# A fitted model's guesses for real and hypothetical materials

formula & space group & theory & result \\
\hline
hexagonal Au6 Mg1 Sr2 & P6/mmm & ML-r2SCAN & atomisation energy per atom 3.50 eV per atom \\
tetragonal Au1 Ga2 La5 & I4/mcm & ML-r2SCAN & reflectance at a wavelength of 550 nm 62.5 % \\